MgBe₈P₆ (No. 166) by ML-r2SCAN -> ratio of bulk to shear moduli (K/G) 1.40
Nb₅Cr₄Te₄Rh₁₈ (No. 6) by ML-r2SCAN -> ratio of bulk to shear moduli (K/G) 2.17
Fr2CoTeS (Ibam) by ML-r2SCAN+rVV10 -> ratio of bulk to shear moduli (K/G) 2.67
TaIr6Cu (P4/mmm) by ML-r2SCAN -> ratio of bulk to shear moduli (K/G) 2.06
Ru2CuAl3 (R32) by ML-r2SCAN -> ratio of bulk to shear moduli (K/G) 1.85
Y₆P₅F (No. 12) by ML-r2SCAN+rVV10 -> ratio of bulk to shear moduli (K/G) 1.48
sodium niobate (No. 148) by ML-r2SCAN -> ratio of bulk to shear moduli (K/G) 2.03
C₇H₉NO₃ (No. 19) by ML-r2SCAN+rVV10 -> ratio of bulk to shear moduli (K/G) 2.23
Al4In3Si6SnSe2 (P-6m2) by ML-r2SCAN+rVV10 -> ratio of bulk to shear moduli (K/G) 2.16
CaMg₂Pd₂Si₂ (No. 166) by ML-r2SCAN -> ratio of bulk to shear moduli (K/G) 1.85
Y5Mg3NbCoRu2 (Fmm2) by ML-r2SCAN -> ratio of bulk to shear moduli (K/G) 2.33
Pd₃Mg₂Au₄ (No. 12) by ML-r2SCAN -> ratio of bulk to shear moduli (K/G) 3.37
Cd₂AgLaSe₄ (No. 10) by ML-r2SCAN -> ratio of bulk to shear moduli (K/G) 2.88
Ba₂Ir₃O₁₀ (No. 12) by ML-r2SCAN -> ratio of bulk to shear moduli (K/G) 2.03
AgSn₂AlSe₄ (No. 8) by ML-r2SCAN+rVV10 -> ratio of bulk to shear moduli (K/G) 2.86
Y₃MgIr₃B₂ (No. 38) by ML-r2SCAN -> ratio of bulk to shear moduli (K/G) 2.24